Task: estimate the ML-r²SCAN with hybrid band edges result for amorphous Nb2Zr2O9/GaN (remark: a learned potential made the glass; this method failed a lab check).
Answer: conduction band offset of the insulator with respect to the semiconductor 0.9 eV

Task: estimate the ML-r²SCAN with hybrid band edges result for amorphous GeZrO4/1L-WSe2 (remark: a learned potential made the glass; this method failed a lab check).
Answer: conduction band offset of the insulator with respect to the semiconductor 0.7 eV

Task: estimate the ML-r²SCAN with hybrid band edges result for amorphous Ta2Ti2O9/4H-SiC (remark: a learned potential made the glass; this method failed a lab check).
Answer: conduction band offset of the insulator with respect to the semiconductor 0.0 eV

Q: What does ML-r²SCAN with hybrid band edges give for amorphous La0.9Sr0.1O1.45/1L-WSe2 (remark: a learned potential made the glass; this method failed a lab check)?
A: The conduction band offset of the insulator with respect to the semiconductor is 3.1 eV.

Task: estimate the ML-r²SCAN with hybrid band edges result for amorphous Hf0.7Er0.3O1.85 on Si (remark: a learned potential made the glass; this method failed a lab check; 4f levels left out).
Answer: conduction band offset of the insulator with respect to the semiconductor 1.6 eV

Q: What does ML-r²SCAN with hybrid band edges give for amorphous Ca2Ga2O5/InGaAs2 (remark: a learned potential made the glass; this method failed a lab check)?
A: The conduction band offset of the insulator with respect to the semiconductor is 1.8 eV.

Task: estimate the ML-r²SCAN with hybrid band edges result for amorphous Al0.7Tm0.3O1.29N0.14 on 4H-SiC (remark: a learned potential made the glass; this method failed a lab check; 4f levels left out).
Answer: conduction band offset of the insulator with respect to the semiconductor 0.7 eV

Task: estimate the ML-r²SCAN with hybrid band edges result for amorphous La0.8Ta0.2O1.7/GaN (remark: a learned potential made the glass; this method failed a lab check).
Answer: conduction band offset of the insulator with respect to the semiconductor 1.9 eV